crystal & symmetry & method & estimated bandgap energy [eV] \\
\hline
Al4Cu5Ni4Ru & P2_1, #4 & ML-r²SCAN & 0.00 \\
Si5Ag7SnSb7Pd28 & C2/m, #12 & ML-r²SCAN & 0.00 \\
Ba2NiP & P6_3/mmc, #194 & ML-r2SCAN+rVV10 & 0.00 \\
C15H13MnN2O4 & P-1 & ML-r2SCAN+rVV10 & 2.14 \\
Cu4Be & P4/mmm, #123 & ML-r²SCAN & 0.00 \\
La3Te7 & Cmmm, #65 & ML-r²SCAN & 0.00 \\
Sc6Fe2Ru & Immm, #71 & ML-r²SCAN & 0.00 \\
Zn4SiS6 & Cc, #9 & ML-r2SCAN+rVV10 & 2.84 \\